Estimates, from a fitted model

# ML-estimated phonon thermal conductivity [W m⁻¹ K⁻¹]; ML-estimated highest phonon frequency [cm^-1]; ML-estimated energy of formation [eV/atom]
YSbSe: 3.6, 200, -1.52
AlSiS2: 16, 540, -1.01
Co2CdLa4S10: 1.7, 380, -1.72
TlSb5Te8: 0.76, 160, -0.16
monoclinic Sb2TeI (C2/m): 0.75, 170, -0.16
Ba0.92Fe0.8Mn3.2Sb12.04: 1.3, 210, -0.24
Ba4P2Se: 0.9, 260, -1.47
Cd0.1Ag0.9AsS2: 0.51, 390, -0.19
ZnSiAg2Se4 (I-42m): 0.48, 420, -0.47
In2Yb5P6: 3.9, 300, -1.12
Li2.4In0.8Ag0.72Au0.08: 1.9, 370, -0.25
TmPd2P2: 4.1, 450, -0.98
Hg2Sb2Se: 0.65, 170, -0.11
Tl3GeBi6BSe13: 0.31, 410, -0.33
InMg2CaSb3: 1.4, 250, -0.56
PdTi3: 8.0, 300, -0.39